These calculated values have been blurred a little, so none is exact

{"compound": "rhombohedral LaAlO3", "system": "N_O-H_i complex", "method": "approximate HSE06", "transition level below conduction band (0/-2) [eV]": 0.11}
{"compound": "α-Al2O3", "system": "nearest-neighbour pair of one Mg atom in place of a host Al atom and one La atom in place of a host Al atom", "method": "approximate HSE06", "0/-1 thermodynamic level below the CBM [eV]": 6.18}